Surrogate-model predictions

Calculations on P4/mmm MnIr(110)/P6_3/mmc Mg(10-10) with surrogate r2SCAN+rVV10 yield a work of separation of 3.07 J/m². Calculations on P-62m TaN(11-20)/Pm-3m CsPbBr3(100) with surrogate r2SCAN+rVV10 (remark: this method failed a lab check: work of separation) yield a work of separation of 0.48 J/m². With surrogate r2SCAN+rVV10, we obtain for P-4m2 AlInAs2(001) [zincblende (100)]/Pnma SrHfO3(101) a work of separation of 1.16 J/m². With surrogate r2SCAN+rVV10, we obtain for P-421c Pd4Se(100) on I4/mmm WSi2(110) a work of separation of 3.9 J/m². With surrogate r2SCAN+rVV10, we obtain for ZrO2(100) (polar orthorhombic hafnia type) covered by Bi(0001) (remark: this method failed a lab check: a work of adhesion's change between two substrates) a work of separation of 0.38 J/m². Calculations on Im-3m Nb(111)/Pa-3 CuS2(100) with surrogate r2SCAN+rVV10 yield a work of separation of 5.06 J/m². With surrogate r2SCAN+rVV10, we obtain for R-3c LaCuO3(10-14)/C2/m BaBiO3(111) (remark: this method failed a lab check: work of separation) a work of separation of 1.16 J/m². Calculations on P6/mmm LaZn5(10-10) on R3m InSe(0001) with surrogate r2SCAN+rVV10 (remark: this method failed a lab check: work of separation) yield a work of separation of 1.02 J/m². With surrogate r2SCAN+rVV10, we obtain for P6_3/mmc Zn(10-10)/C2/m MgV2O6(10-1) (remark: this method failed a lab check: work of separation) a work of separation of 0.65 J/m². With surrogate r2SCAN+rVV10, we obtain for Pm-3m CoGa(110)/P4_132 Mo3Al2C(110) a work of separation of 3.49 J/m². Calculations on Fm-3m Al(111)/I4/mcm Nb5Si3(110) with surrogate r2SCAN+rVV10 yield a work of separation of 3.38 J/m². Calculations on P2_1/m TaSe3(10-1)/R-3m Ba3Nb2O8(0001) with surrogate r2SCAN+rVV10 (remark: this method failed a lab check: work of separation) yield a work of separation of 0.29 J/m². With surrogate r2SCAN+rVV10, we obtain for Pm-3m LaSn3(110) on P42/nmc Nb4O5(100) a work of separation of 3.02 J/m². Calculations on C2/m CuAl(001)/Pnma LaLuO3(001) with surrogate r2SCAN+rVV10 (remark: this method failed a lab check: work of separation) yield a work of separation of 1.83 J/m². With surrogate r2SCAN+rVV10, we obtain for P6/mmm TaB2(10-11)/I4/mmm BaO2(110) (remark: this method failed a lab check: work of separation) a work of separation of 1.1 J/m². Calculations on P213 RuSi(100) on P42/mnm ZnSb2O6(100) with surrogate r2SCAN+rVV10 yield a work of separation of 2.52 J/m². Calculations on I4_1/amd YSi2(001)/I4/mcm TiSb2(110) with surrogate r2SCAN+rVV10 yield a work of separation of 1.86 J/m². Calculations on F-43m SiC(110) on Fm-3m SnTe(110) with surrogate r2SCAN+rVV10 yield a work of separation of 1.67 J/m². Calculations on Fm-3m CoSi2(111)/P4_2/mnm MnF2(101) with surrogate r2SCAN+rVV10 (remark: this method failed a lab check: work of separation) yield a work of separation of 0.89 J/m². With surrogate r2SCAN+rVV10, we obtain for Pm-3m ScPt3(100)/F-43m HfPdSn(100) (remark: this method failed a lab check: work of separation) a work of separation of 3.69 J/m². With surrogate r2SCAN+rVV10, we obtain for C2/m NbSb2(10-1)/Fm-3m YH2(111) a work of separation of 1.54 J/m². Calculations on Im-3m Mo(110)/Pm-3m Ti3AlC(100) with surrogate r2SCAN+rVV10 yield a work of separation of 4.44 J/m². Calculations on Pm-3n Mo3Ga(110) on I23 Bi12SiO20(110) with surrogate r2SCAN+rVV10 (remark: this method failed a lab check: work of separation) yield a work of separation of 2.88 J/m². With surrogate r2SCAN+rVV10, we obtain for P6_3/mmc Hf(10-10)/P6_3/mmc ZrNi3(10-11) a work of separation of 5.21 J/m². With surrogate r2SCAN+rVV10, we obtain for P63/mmc Re(0001) on Pm-3n V3Sn(110) a work of separation of 5.61 J/m². With surrogate r2SCAN+rVV10, we obtain for P6/mmm LaCu2(10-11)/R-3m KNdS2(0001) (remark: this method failed a lab check: work of separation) a work of separation of 0.41 J/m². With surrogate r2SCAN+rVV10, we obtain for I4/mcm Ta2Si(101)/P4/mbm Hf3Ge2(111) a work of separation of 3.6 J/m². With surrogate r2SCAN+rVV10, we obtain for P4_132 Nb3Al2C(100)/Pm-3m LiTl(100) a work of separation of 2.14 J/m². With surrogate r2SCAN+rVV10, we obtain for P6_3/mmc Ti2GaC(0001)/I-42m Cu2CdGeTe4(103) (remark: this method failed a lab check: work of separation) a work of separation of 3.28 J/m². Calculations on Cmcm NbB(111)/Pnma Co2Si(101) with surrogate r2SCAN+rVV10 yield a work of separation of 5.38 J/m². Calculations on Pnma HfSi(110)/Im-3m Nb(110) with surrogate r2SCAN+rVV10 yield a work of separation of 3.69 J/m². Calculations on Pm-3m ScAl3(100)/Pnma PbBr2(001) with surrogate r2SCAN+rVV10 (remark: this method failed a lab check: work of separation) yield a work of separation of 0.74 J/m².